TaCrAs4 (Immm, No. 71) / ML-DFT (r2SCAN) / Debye temperature TD 380 K
rhombohedral BaSiF6(10-10)/orthorhombic Ba2ZnSb2(010) interface / ML-r2SCAN+rVV10 / minimum interfacial distance 2.80 Å